ML-r²SCAN+U gives Co(VO)2(PO4)2 [P21/c] a G-modulus of 59 GPa.
ML-r²SCAN gives VMo3Cr4 [Pmmm] a G-modulus of 109 GPa.
ML-r²SCAN gives La6AlSn [P4/mmm] a G-modulus of 22.9 GPa.
ML-r²SCAN predicts that YInSbRhAu2 [P6/mmm] has a G-modulus of 30.3 GPa.
ML-r²SCAN predicts that YMgRu3Zn [R3m] has a G-modulus of 42.5 GPa.
ML-r²SCAN+rVV10 gives Cu5Se4S [P3m1] a G-modulus of 15.7 GPa.
ML-r²SCAN predicts that CaMgIn6 [P4/mmm] has a G-modulus of 11.3 GPa.
ML-r²SCAN+rVV10 gives Gd4IrTe3 [P21/m] a G-modulus of 30.2 GPa.
ML-r²SCAN predicts that Ba3Sc2Si2B2 [Cmcm] has a G-modulus of 19.5 GPa.
ML-r²SCAN+rVV10 predicts that Zn2GeSiAs4 [I-4] has a G-modulus of 46.6 GPa.
ML-r²SCAN+rVV10 gives Li2TbYTe4 [Cm] a G-modulus of 21.9 GPa.
ML-r²SCAN+U predicts that ScCu3O4 [P42/m] has a G-modulus of 45.9 GPa.